At the ML-evGW0 level, Ga2MnTeSe3 (P1) shows an estimated E_g of 2.86 eV.
According to ML-r²SCAN with HSE06 band edges, lithium replacing calcium in ZnCaSrP2 (Cmc21) (remark: further charges may be stable) has a (0/−1) thermodynamic transition level above the valence band edge of 0.01 eV.
At the ML-r2SCAN level, a (1-11)-oriented surface of Ga31ScO48 (P1) shows a surface energy γ of 1.42 J/m².
At the ML-r2SCAN level, a (100)-oriented surface of Ba2Te3 (I41/amd) shows a hydrogen adsorption energy calculated with the r²SCAN functional of 0.64 eV.
According to ML-HSE06, amorphous 76.1SiO2-13.6Sc2O3-10.2ZrO2 (mol%) (remark: a learned potential made the glass) has an estimated E_g including tail states of 5.57 eV.
According to ML-r²SCAN+rVV10, amorphous 68Ta2O5-20Nb2O5-12La2O3 (mol%) (remark: a learned potential made the glass) has an E_form of -3.09 eV/atom.
According to ML-RPBE, a (21-1)-oriented surface of Pt2ZnSe3 (C2) has a RPBE adsorption energy of H of -0.08 eV.
According to ML-r2SCAN, InO2H (P213) has a G-modulus of 63 GPa.